According to ML-r2SCAN+rVV10, the (0001) surface of MgSe in P63/mmc has an ionization potential of 5.90 eV.
According to ML-r2SCAN with hybrid band edges, a-Zr0.9Ir0.1O2 in contact with 4H-SiC (remark: a learned potential made the glass; this method failed a lab check) has an electron barrier of 0.22 eV.
At the ML-r2SCAN+rVV10 level, B0.37Si0.29C0.24O0.1 glass (ρ = 2.638 g/cm³) (remark: a learned potential made the glass) shows a Young's modulus of 240 GPa.
At the ML-r2SCAN+rVV10 level, the Ba2CdNpS5 (101) surface in Cmc21 shows an ionization potential of 4.78 eV.
At the ML-r2SCAN meta-GGA level, TiTeSe in Fd-3m shows a resistivity at 300 K of 85 μΩ cm.
At the ML-PBEsol+SOC level, CoPt2 in Immm shows a resistivity at 300 K of 6.1 μΩ cm.
At the ML-HSE06 hybrid DFT level, Y4Ge2TeSe7 in P-3m1 shows an estimated band gap of 1.53 eV.
According to ML-r2SCAN with HSE06's shift, hafnium tungsten oxynitride glass (Hf0.93W0.07O1.057N0.676) (remark: a learned potential made the glass; this method failed a lab check) has an estimated Tauc gap of 3.25 eV.
At the ML-r2SCAN+rVV10 level, NaF(100)/MgSiAs2(100) (remark: this method failed a lab check) shows a work of separation of 0.28 J/m².
At the ML-r2SCAN+rVV10 level, SnAs4S7 in P-3m1 shows an estimated band gap of 0.53 eV.
According to ML-r2SCAN+rVV10, the LiSnS2 (110) surface in P2/m has a surface energy of 0.36 J/m².
At the ML-HSE06 hybrid DFT level, Cs4UZn6As2Se7 in I-4m2 shows an estimated band gap of 1.70 eV.
According to ML-r2SCAN+rVV10, NaTl2ScI6 in R3 has a formation energy of -1.11 eV per atom.
According to an ML model of a dielectric-dependent hybrid+SOC, LaInO3/PbHf0.5Sn0.5O3 on BaZrO3(001) (remark: this method failed a lab check) has an electron barrier from the first layer into the second of -0.71 eV.
At the ML-r2SCAN meta-GGA level, Hf3Rh5 deposited on InAs(100) shows an interface energy of 0.81 J/m².
At the ML-HSE06 hybrid DFT level, Si0.39Al0.36Ta0.14Y0.11Ox glass (remark: a learned potential made the glass) shows an estimated gap with tail states of 5.28 eV.